Estimated by a model fitted to DFT

| Formula | Space group | System | Method | Migration barrier [eV] |
|---|---|---|---|---|
| GaSb | F-43m | Bi migration by the interstitial mechanism, zinc-blende, charge +1 | estimated r²SCAN | 1.08 |
| hexagonal lanthanum(III) oxide | - | interstitial Mg (Mg_i) diffusion, neutral | ML-r²SCAN | 0.97 |